Surrogate-model predictions

Within ML-r2SCAN, $\mathrm{Ni_{i}}$ migration in tetragonal SrTiO$_{3}$ (I4/mcm, No. 140) (tetragonal, +1 charge state) is found to have a migration barrier of 1.66 eV.
Within ML-predicted HSE06, the Al–Ti complex ($\mathrm{Al_{Mg}}$–$\mathrm{Ti_{Mg}}$) in MgO is found to have a binding energy (positive if they attract) (Fermi level at the conduction band's bottom) of 0.14 eV.
Within estimated HSE06, Mn on Ge's site next to Sn on Ge's site in rutile GeO2 (P42/mnm) is found to have a binding energy (positive if they attract) (Fermi level at the conduction band's bottom) of 0.04 eV.
Within estimated HSE06, Zr migration by the interstitial mechanism in WS2 (P63/mmc) (bulk 2H, charge +1) is found to have a migration barrier of 1.54 eV.
The C–Li complex ($\mathrm{C_{O}}$–$\mathrm{Li_{i}}$) in theta-Al$_{2}$O$_{3}$ was studied in surrogate HSE06, where its binding energy (positive if they attract) (C_O(+3) + Li_i(+1) → C_O–Li_i(+4)) equals -1.2 eV.
The N–Ni complex ($\mathrm{N_{i}}$–$\mathrm{Ni_{i}}$) in GaP was studied in estimated HSE06, where its binding energy (positive if they attract) (N_i(0) + Ni_i(0) → N_i–Ni_i(0)) equals 0.71 eV.
The O–Zr complex ($\mathrm{O_{N}}$–$\mathrm{Zr_{B}}$) in h-BN (P6$_{3}$/mmc, No. 194) was studied in ML-predicted HSE06, where its binding energy (positive if they attract) (between neutral defects) equals 3.56 eV.
The Y–Na complex ($\mathrm{Y_{Zr}}$–$\mathrm{Na_{i}}$) in zircon (ZrSiO$_{4}$) was studied in ML-estimated HSE06 (remark: shallow levels aren't counted), where its transition level above valence band (0/-2) equals 6.19 eV.
The Sb–Li complex ($\mathrm{Sb_{Zn}}$–$\mathrm{Li_{i}}$) in ZnO was studied in ML-predicted HSE06, where its binding energy (positive if they attract) (Sb_Zn(+1) + Li_i(+1) → Sb_Zn–Li_i(+2)) equals -0.47 eV.
The Sn–Cr complex ($\mathrm{Sn_{Ga}}$–$\mathrm{Cr_{i}}$) in GaN was studied in surrogate HSE06 (remark: shallow levels aren't counted), where its transition level above valence band (+3/+2) equals 1.1 eV.
$\mathrm{P_{i}}$ migration in AlAs (-1 charge state) was studied in surrogate HSE06, where its migration barrier equals 0.98 eV.
Within ML-HSE06, Au on Ge's site next to F on Ge's site in diamond-cubic Ge (Fd-3m) (remark: shallow levels aren't counted) is found to have a transition level above valence band (+2/+1) of 0.04 eV.
Within ML-predicted r2SCAN, Hf-vacancy-assisted migration of Hf-site Mn in orthorhombic HfO$_{2}$ (Pca2$_{1}$, No. 29) (polar orthorhombic, -4 charge state) is found to have a migration barrier of 2.64 eV.
The Mg–Cu complex ($\mathrm{Mg_{C}}$–$\mathrm{Cu_{i}}$) in 4H-SiC was studied in surrogate HSE06 (remark: shallow levels aren't counted), where its transition level above valence band (+1/0) equals 1.07 eV.
Within ML-r2SCAN, $\mathrm{Ta_{i}}$ migration in GaAs (+4 charge state) is found to have a migration barrier of 1.85 eV.
Within ML-predicted HSE06, the C–Cu complex ($\mathrm{C_{O}}$–$\mathrm{Cu_{i}}$) in cubic In$_{2}$O$_{3}$ (remark: shallow levels aren't counted) is found to have a transition level above valence band (+5/+3) of 1.71 eV.